ML-r²SCAN+rVV10 predicts that the tetragonal CuAlSe₂(101)/cubic Li₂AgSb(110) interface (remark: this method failed a lab check) has a work of separation of 0.77 J/m². ML-r2SCAN gives an amorphous SiO₂/HfO₂ gate stack with 75% Eu–25% Sm oxide dipole layer (remark: a learned potential made the glass; this method failed a lab check; the HfO2 is largely crystalline) a threshold shift of -0.427 V. ML-r2SCAN predicts that CuGa₂Ge₂ in P4̄m2, tetragonal has a formation energy of 0.07 eV per atom. ML-r²SCAN with HSE06's shift gives amorphous Al85Hf10Zr5 oxide (remark: a learned potential made the glass; this method failed a lab check) a predicted Tauc gap of 5.80 eV. ML-r²SCAN+rVV10 gives the face-centered cubic Ag(100)/tetragonal TeO₂(101) interface (remark: this method failed a lab check) a work of separation of 0.67 J/m². ML-r2SCAN predicts that the interface between largely disordered RhIr and a-HfO₂ (remark: a learned potential made the glass) has a unrelaxed work of separation of 1.63 J/m². ML-r2SCAN gives SrIrCaGa2 in P4/nmm a bulk modulus of 54 GPa. ML-r2SCAN gives Y₂SiO₅ (YSO) in C2/c, monoclinic (temperature: 300) a mean lattice thermal conductivity with one isotope of each element at 300 K by the Boltzmann equation in r2SCAN of 3.5 W/(m K). ML-r²SCAN+rVV10 on a learned potential's paths predicts that Mg vacancy (V_Mg) diffusion in MgS (magnesium sulfide) in Pnma, orthorhombic (ion charge: 2, path: the easiest) has a migration barrier of 0.60 eV. ML-r²SCAN+rVV10 predicts that the (001) surface of MnTiTe2 in Pmmn has a work function of 4.53 eV. ML-r2SCAN predicts that the (100) surface of Ti3V2N3 in I4/mmm has a surface energy of 1.85 J/m². ML-PBE0 predicts that Pd on Al's site in AlN in P63mc (remark: further charges may be stable) has a transition level above valence band (0/-1) of 2.65 eV. ML-HSE06 + SOC gives an In₀.₆₂₅Ga₀.₃₇₅As₀.₅₆₂₅P₀.₄₃₇₅/InSb heterostructure on a (001) GaSb substrate (remark: this method failed a lab check) an electron barrier from the first layer into the second of 0.54 eV. ML-r²SCAN+rVV10 predicts that Na3La3TeAs2Se18 in P1 has a shear modulus of 12.2 GPa. ML-r2SCAN gives the (103) surface of Cu₂O₅S₂Sc₂Sr₃ in I4/mmm, tetragonal (from the bulk band edges) an ionization energy of 3.46 eV. ML-r²SCAN+rVV10 gives an Ag(001) coating on SrF₂(111) (fluorite type) (remark: this method failed a lab check) a work of separation of 0.43 J/m².